Predictions of a model fitted to DFT for known or invented materials (not simulated directly).

When Ti3Sb on F-terminated diamond(111) is calculated with ML-r²SCAN, the interface energy per unit area is -4.49 J/m².

We ran ML-r²SCAN on Ta₂B/Si (001), with segregated S and found that its interface energy per unit area is 1.03 J/m².

We ran ML-r²SCAN on Ta₃Sn/AlN (0001̄) and found that its interface energy per unit area is 2.12 J/m².

When VH₂/AlP (001) is calculated with ML-r²SCAN, the interface energy per unit area is 1.09 J/m².

We ran ML-r²SCAN on HfN on CdSe(0001) and found that its interface energy per unit area is 0.49 J/m².

We ran ML-r²SCAN on NbH₂/GaN (0001̄) and found that its interface energy per unit area is -0.10 J/m².

When Cr₃Ge/ZnTe (110) is calculated with ML-r²SCAN, the interface energy per unit area is 1.86 J/m².

We ran ML-r²SCAN on MoIr₃/c-BN (001) and found that its interface energy per unit area is 4.55 J/m².

When PtSn₂/CdZnTe₂ (110) is calculated with ML-r²SCAN, the interface energy per unit area is 0.68 J/m².

We ran ML-r²SCAN on SrSi/CdS (0001̄) and found that its interface energy per unit area is -1.99 J/m².

When V₂H/ZnO (101̄0) is calculated with ML-r²SCAN, the interface energy per unit area is -0.19 J/m².

We ran ML-r²SCAN on ScSe/CdSe (0001) and found that its interface energy per unit area is -0.72 J/m².

When CaMg₂/InGaP₂ (001) is calculated with ML-r²SCAN, the interface energy per unit area is -1.16 J/m².

We ran ML-r²SCAN on Y₅Si₃/InP (110) and found that its interface energy per unit area is -1.23 J/m².

When Ni₂Si/H-terminated diamond (110) is calculated with ML-r²SCAN, the interface energy per unit area is 1.10 J/m².

We ran ML-r²SCAN on MoPt₂Si₃/Si (110), with segregated Te and found that its interface energy per unit area is 0.92 J/m².

When Ni2Si on InAs(110) is calculated with ML-r²SCAN, the interface energy per unit area is 1.38 J/m².

We ran ML-r²SCAN on Zr₂Ni/diamond (001) and found that its interface energy per unit area is 2.74 J/m².

When Rh2Si on ZnSe(110) is calculated with ML-r²SCAN, the interface energy per unit area is 1.35 J/m².

We ran ML-r²SCAN on Ni₂Ge/ZnTe (110) and found that its interface energy per unit area is 1.21 J/m².

When CuTe/β-Ga₂O₃ (100) is calculated with ML-r²SCAN, the interface energy per unit area is 1.16 J/m².

We ran ML-r²SCAN on TiPt₈/CdSe (0001̄) and found that its interface energy per unit area is 0.82 J/m².

We ran ML-r²SCAN on VNi2Ga on InAlAs2(001) and found that its interface energy per unit area is 0.68 J/m².

We ran ML-r²SCAN on Nb₃Ge/CdS (101̄0) and found that its interface energy per unit area is 0.19 J/m².